| formula | method | remark | density [g/cm³] |
|---|---|---|---|
| amorphous Y–Hf–Si–O–N (16.5 at.% Y, 16.1 at.% Hf, 4.9 at.% Si, 54.4 at.% O and 8.1 at.% N) | ML-r2SCAN+rVV10 | a learned potential made the glass | 6.82 |
| amorphous InSbSe (atomic ratio In:Sb:Se = 13:10:77) | ML-r2SCAN+rVV10 | a learned potential made the glass | 4.94 |
| amorphous GeAsSeS (atomic ratio Ge:As:Se:S = 36:19:28:17) | ML-r2SCAN+rVV10 | a learned potential made the glass | 4.28 |
| amorphous CoMoB (atomic ratio Co:Mo:B = 76:5:19) | ML-DFT-r2SCAN | a learned potential made the glass | 8.53 |
| amorphous Ga–B–P–O (18.6 at.% Ga, 14 at.% B, 5.3 at.% P and 62.1 at.% O) | ML-r2SCAN+rVV10 | a learned potential made the glass | 3.45 |
| amorphous GeAsSe (atomic ratio Ge:As:Se = 28:40:32) | ML-r2SCAN+rVV10 | a learned potential made the glass | 4.68 |
| amorphous K–Na–Si–O (20.8 at.% K, 16.7 at.% Na, 14.6 at.% Si and 47.9 at.% O) | ML-r2SCAN+rVV10 | a learned potential made the glass | 2.66 |
| amorphous Si–Mg–O–N (28.7 at.% Si, 8.6 at.% Mg, 56.5 at.% O and 6.3 at.% N) | ML-r2SCAN+rVV10 | a learned potential made the glass | 2.53 |
| amorphous Sn–W–Ti–Al–O (11.5 at.% Sn, 7.6 at.% W, 6.4 at.% Ti, 6.4 at.% Al and 68.2 at.% O) | ML-r2SCAN+rVV10 | a learned potential made the glass | 5.53 |
| amorphous Y–Hf–O (37.2 at.% Y, 2.4 at.% Hf and 60.5 at.% O) | ML-r2SCAN+rVV10 | a learned potential made the glass | 5.38 |
| amorphous B–Si–Mg–O (23.8 at.% B, 11.5 at.% Si, 3.1 at.% Mg and 61.7 at.% O) | ML-r2SCAN+rVV10 | a learned potential made the glass | 2.05 |
| amorphous Si–Al–B–Ca–O (19.3 at.% Si, 6.7 at.% Al, 5.9 at.% B, 5.2 at.% Ca and 62.8 at.% O) | ML-r2SCAN+rVV10 | a learned potential made the glass | 2.42 |
| amorphous Ta93Co7 oxynitride with 89% N | ML-r2SCAN+rVV10 | a learned potential made the glass | 9.69 |
| amorphous In57Pb15Se28 | ML-r2SCAN+rVV10 | a learned potential made the glass | 6.65 |
| amorphous In–Ge–Hf–O (26.4 at.% In, 9.4 at.% Ge, 1.9 at.% Hf and 62.3 at.% O) | ML-r2SCAN+rVV10 | a learned potential made the glass | 6.45 |
| amorphous GeAsTe (atomic ratio Ge:As:Te = 4:18:78) | ML-r2SCAN+rVV10 | a learned potential made the glass | 5.53 |
| amorphous Al36Ni35Sc29 oxide | ML-r2SCAN+rVV10 | a learned potential made the glass | 3.99 |
| amorphous AsTeSe (atomic ratio As:Te:Se = 7:11:82) | ML-r2SCAN+rVV10 | a learned potential made the glass | 4.45 |
| amorphous AlSiTe (atomic ratio Al:Si:Te = 26:27:47) | ML-r2SCAN+rVV10 | a learned potential made the glass | 4.21 |
| amorphous Ge–B–O–N (24.5 at.% Ge, 15 at.% B, 38.7 at.% O and 21.8 at.% N) | ML-r2SCAN+rVV10 | a learned potential made the glass | 3.54 |
| amorphous InSe (atomic ratio In:Se = 31:69) | ML-r2SCAN+rVV10 | a learned potential made the glass | 5.29 |
| amorphous In28P26Ir24Sn22 oxide | ML-r2SCAN+rVV10 | a learned potential made the glass | 5.85 |
| amorphous Mo62Zr20Al10Si8 oxynitride with 20% N | ML-r2SCAN+rVV10 | a learned potential made the glass | 5.08 |
| amorphous Hf–Ta–Zr–Nb–O (15.1 at.% Hf, 6 at.% Ta, 5.7 at.% Zr, 4.7 at.% Nb and 68.5 at.% O) | ML-r2SCAN+rVV10 | a learned potential made the glass | 7.66 |